# Output of a DFT surrogate for materials that may not exist (not simulated directly)

With ML-HSE06 + SOC, we obtain for an Al0.125Ga0.875As0.5625Sb0.4375/In0.125Al0.5625Ga0.3125As heterostructure grown on InP(110) (remark: this method failed a lab check) a conduction band lineup (In0.125Al0.5625Ga0.3125As measured from Al0.125Ga0.875As0.5625Sb0.4375) of 0.03 eV.
Calculations on DyHoNb2O8 (dysprosium holmium niobium oxide) (#15) with ML-GGA-PBEsol yield a static dielectric constant of 19.8.
With ML-HSE06 + SOC, we obtain for GaAs0.9375P0.0625/Cd0.75Mg0.25Se on Zn0.9375Cd0.0625Se(110) (remark: this method failed a lab check) a valence band lineup (GaAs0.9375P0.0625 measured from Cd0.75Mg0.25Se) of 0.80 eV.
With ML-r2SCAN and r2SCAN+rVV10, we obtain for Li4Bi3SbAt16 (#3) a static dielectric constant of 18.0.